- PaTa2B3O12 (space group C2/c): ML-hybrid DFT (HSE06) predicted band gap 4.53 eV
- 1L-ZrS2 contacted by TiS2: ML-r²SCAN+rVV10 unrelaxed work of separation 0.25 J/m²
- tetragonal K2Mg2BiSb (space group P4mm): ML-r²SCAN+rVV10 mean electron effective mass 0.161 electron masses
- BiSc0.5In0.5O3/BiScO3 heterostructure, (001) orientation, at the in-plane lattice constant of SrHf0.5Ge0.5O3: an ML model of a dielectric-dependent hybrid with spin–orbit coupling (remark: this method failed a lab check) hole barrier from the first layer into the second 0.01 eV
- Hf3Ge2 (110) [P4/mbm]/In2Si2O7 (110) [C2/m] interface: ML-r²SCAN+rVV10 with HSE06 band edges (remark: this method failed a lab check) electron barrier 0.30 eV
- cubic NbC (space group Fm-3m): ML-DFT (r2SCAN) mean linear thermal expansion at 300 K 6.5 ppm/K
- hexagonal HoBe2NbGe2 (space group P6mm): ML-DFT (r2SCAN) formation energy -0.58 eV per atom
- In0.3125Ga0.6875As0.6875P0.3125/GaAs0.875P0.125 on In0.125Al0.875As(001): ML-HSE06 with spin–orbit coupling (remark: this method failed a lab check) electron barrier from the first layer into the second 0.15 eV
- cubic Ti2Ir6B(3 3 1) surface (space group Fm-3m): ML-DFT (r2SCAN) work function 4.80 eV
- TiO2 (112) [I4_1/amd] deposited on SnSb2Te4 (0001) [R-3m]: ML-r²SCAN+rVV10 (remark: this method failed a lab check) work of separation 0.24 J/m²
- tetragonal Ba2InPaO6 (space group I4/m): ML-DFT (r2SCAN) hole mass 1.44 m_e
- I4/mmm CaO2(001) on P63/mmc MoS2(0001): ML-r²SCAN+rVV10 (remark: this method failed a lab check) work of separation 0.36 J/m²
- Cr3Si/β-Ga2O3 (010): ML-r²SCAN with HSE06 band edges (remark: this method failed a lab check) electron barrier 0.49 eV
- La3AgSn3 (space group C2/m): ML-DFT (r2SCAN) plasma frequency 1.49 eV
- monoclinic ordered SnSe0.5S1.5(4 0 -1) surface (space group C2/m), from the bulk band edges: ML-hybrid DFT (HSE06) ionization potential 6.90 eV
- ZrNi3/Si (111): ML-r²SCAN with HSE06 band edges (remark: this method failed a lab check) electron barrier 0.45 eV
- monoclinic CrPSe4 (space group C2/m): ML-r²SCAN+rVV10 (remark: without LO-TO splitting) highest zone-center phonon frequency 475 cm⁻¹
- cubic IrSbS(1 1 0) surface (space group P2_13), from the bulk band edges: ML-DFT (r2SCAN) ionization potential 5.47 eV
- tetragonal TlAgSe(1 1 0) surface (space group P4/nmm): ML-r²SCAN+rVV10 ionization potential 4.48 eV
- monoclinic ScGa2Al3 (space group C2/c): ML-DFT (r2SCAN) formation energy -0.26 eV per atom
- trigonal NiO2 (space group P-3m1), lithium interstitial: ML-r²SCAN+rVV10 with HSE06 band edges (remark: further charges may be stable) transition level above valence band (+1/0) 2.28 eV
- YIn/O-terminated diamond (111): ML-DFT (r2SCAN) interface energy -6.18 J/m²
- rhombohedral ScTi3Pd4 (space group R-3m): ML-DFT (r2SCAN) formation energy -0.58 eV per atom
- La11AgAs2Au4 (space group R-3m), (0001) surface: ML-r²SCAN+rVV10 surface energy 0.80 J/m²